| compound | space group | theory | remark | result |
|---|---|---|---|---|
| K dissolved in Co (hcp) at 500 K | - | ML-r2SCAN | - | Gibbs energy of GB segregation -1.76 eV |
| V4Ti3SnO14 | R-3m | an ML model of an optimally tuned hybrid with spin-orbit coupling | - | estimated band gap 2.16 eV |
| H-terminated diamond (111)/YSe interface | - | ML-r2SCAN with HSE06 band edges | this method failed a lab check | Schottky barrier to the conduction band 4.29 eV |
| NaSb(PO4)2 | P-3, no. 147 | ML-r2SCAN | - | hole eff. mass 3.4 m_e |